{"compound": "amorphous 62.1HfO2·26.9Lu2O3·11Y2O3", "method": "ML-DFT (r2SCAN)", "remark": "a learned potential made the glass", "static dielectric constant": 17.5}